A fitted model's guesses for possibly hypothetical materials:

ML-DFT (r2SCAN) gives PtNiSi2 (space group R-3) an estimated E_gap of 0.0 eV.